compound & space group & case & functional & lattice component of thermal conductivity (κ$_{l}$) [W m-1 K-1] \\
\hline
SrMg2Sb2 & P-3m1 & at 300 K & ML-r2SCAN+rVV10 & 8 \\
Y$_{3}$NiGaS$_{7}$ & P6$_{3}$, no. 173 & T = 300 K & ML-r²SCAN & 1.9 \\
Ca$_{2}$TaMoO$_{6}$ & P2$_{1}$/c, no. 14 & T = 300 K & ML-r2SCAN+U & 6 \\
Rb2Bi2PaS6 & C2/m & at 300 K & ML-r2SCAN+rVV10 & 1.1 \\
CrF$_{2}$ & C2/m, no. 12 & T = 300 K & ML-r2SCAN+U+rVV10 & 6 \\
LaCdAsSe & R$\bar{3}$m, no. 166 & T = 300 K & ML-r2SCAN+rVV10 & 2.7 \\
BiCo2O2(AsO4) & Pnma & at 300 K & ML-r2SCAN+U & 2.8 \\
Sm3BO6 & Cmc21 & at 300 K & ML-r²SCAN & 4 \\
CaFe2O4 & Fd-3m & at 300 K & ML-r²SCAN & 7 \\
Mg28Ga2Te7S24 & R3m & at 300 K & ML-r2SCAN+rVV10 & 7 \\
Cu$_{2}$MoO$_{4}$ & I4$_{1}$/a, no. 88 & T = 300 K & ML-r2SCAN+U & 1.3 \\
Nd$_{2}$Zr$_{2}$O$_{5}$S$_{2}$ & C2, no. 5 & T = 300 K & ML-r²SCAN & 6 \\
CuAlZrSe$_{4}$ & Imma, no. 74 & T = 300 K & ML-r²SCAN & 2.4 \\
SnTe$_{2}$O$_{5}$ & Pbcn, no. 60 & T = 300 K & ML-r2SCAN+U & 1.2 \\
Na$_{2}$Co$_{2}$ZrS$_{4}$ & C2/m, no. 12 & T = 300 K & ML-r²SCAN & 2.4 \\
Na3MoO3F3 & R3 & at 300 K & ML-r²SCAN & 2.2 \\
Sc$_{4}$Ge$_{2}$BiSbTe$_{12}$ & R3, no. 146 & T = 300 K & ML-r2SCAN+rVV10 & 1.3 \\
SrYMoNiO6 & P1 & at 300 K & ML-r2SCAN+U & 4 \\
monoclinic ordered K$_{0.5}$Rb$_{1.5}$CaMg$_3$I$_2$O$_{12}$ & #4 & temp. 300 K & ML-r²SCAN & 2.0 \\
La$_{3}$LiSiS$_{7}$ & P6$_{3}$, no. 173 & T = 300 K & ML-r²SCAN & 2.5 \\
MgCdO$_{2}$ & P$\bar{4}$m2, no. 115 & T = 300 K & ML-r2SCAN+rVV10 & 23 \\
LaCdAsO & P4/nmm, no. 129 & T = 300 K & ML-r²SCAN & 4 \\
Ba$_{2}$MgSb$_{2}$ & Cmc2$_{1}$, no. 36 & T = 300 K & ML-r2SCAN+rVV10 & 1.8 \\
BaNd$_{2}$CoS$_{5}$ & I4/mcm, no. 140 & T = 300 K & ML-r²SCAN & 1.5 \\
IrSbS & P2$_{1}$3, no. 198 & T = 300 K & ML-r²SCAN & 23 \\
LaAgSSe & P4/nbm, no. 125 & T = 300 K & ML-r2SCAN+rVV10 & 1.4 \\
Sr2LaTaAlN5 & Pm & at 300 K & ML-r²SCAN & 5 \\
Li$_{4}$Ga$_{3}$Ge$_{3}$O$_{12}$Cl & P$\bar{1}$, no. 2 & T = 300 K & ML-r²SCAN & 6 \\
Li5Ti3MoO9 & P2/m & at 300 K & ML-r2SCAN+U & 6 \\
CoTh$_{2}$O$_{5}$ & Cmcm, no. 63 & T = 300 K & ML-r2SCAN+U & 4 \\
Na$_{2}$Li$_{2}$TcO$_{4}$ & Cc, no. 9 & T = 300 K & ML-r²SCAN & 3.0 \\
LiSc(TeO$_{3}$)$_{2}$ & R3, no. 146 & T = 300 K & ML-r²SCAN & 2.0 \\